Estimated by a model fitted to DFT

monoclinic HfO2, Ni interstitial defect neighboring Sr on the Hf site by ML-estimated DFT-HSE06 (remark: shallow levels aren't counted) => (0/-1) defect level above the top of the valence band 2.76 eV
diamond-cubic Ge (space group Fd-3m), diffusion of Ge-site Li via Ge vacancies, q = +1 by ML-predicted DFT-HSE06 => migration barrier 0.97 eV
anatase TiO2, F interstitial defect neighboring Sn on the Ti site by ML-estimated DFT-HSE06 => complex binding energy for neutral defects (energy cost of separating the pair) -0.01 eV
Si-I, vanadium interstitial defect neighboring a lattice vacancy by ML-DFT-HSE06 => complex binding energy for neutral defects (energy cost of separating the pair) 3.05 eV
hexagonal La2O3 (space group P-3m1), Mg_i migration, q = 0 by surrogate DFT-r2SCAN => migration barrier 0.9 eV
3C-SiC (space group F-43m), W_i migration, q = +2 by ML-predicted DFT-HSE06 => migration barrier 2.26 eV
wurtzite GaN (space group P63mc), vacancy of N next to interstitial Ga by surrogate DFT-HSE06 => complex binding energy for V_N⁻¹ + Ga_i⁺¹ → (V_N–Ga_i)⁰ (energy cost of separating the pair) 3.38 eV
tetragonal SnO, Na on the Sn site neighboring C on the Sn site by ML-DFT-HSE06 => complex binding energy for C_Sn⁰ + Na_Sn⁻¹ → (C_Sn–Na_Sn)⁻¹ (energy cost of separating the pair) 0.51 eV